β-Al0.25In0.25Ga1.5O3/β-Ga0.75Al1.25O3 interface on β-Al0.75Ga1.25O3(001) by an ML model of a dielectric-dependent hybrid + SOC (remark: this method failed a lab check) → conduction band offset of β-Al1.25Ga0.75O3 with respect to β-Al0.25In0.25Ga1.5O3 1.20 eV
monoclinic tantalum niobium zinc nitride (Ta2Nb4Zn3N12) (No. 5), at 300 K by ML-r²SCAN → lattice thermal conductivity κ_pure of isotopically pure material 7.4 W/mK
trigonal thallium nickel gallium fluoride (TlNiGaF6) (No. 149) by ML-r²SCAN → predicted band-gap energy 3.84 eV
monoclinic barium ruthenium oxide (Ba2Ru2O7) (No. 8) by ML-r²SCAN → formation energy from the elements -1.91 eV per atom
Er3Si5 in contact with c-BN(110) by ML-r2SCAN with HSE06 band edges (remark: this method failed a lab check; 4f levels left out) → electron barrier height 2.63 eV
ScBO3 (R-3c) by ML-r²SCAN → shear modulus of elasticity 87 GPa
AgMg(110) on a rock salt-type SrO(110) substrate by ML-r2SCAN+rVV10 (remark: this method failed a lab check) → W_sep 1.36 J/m²
tetragonal chromium palladium telluride (CrPd6Te2) (No. 107), neutral missing Te atom (v_Te), Te-rich by ML-r²SCAN → formation energy E_f 2.15 eV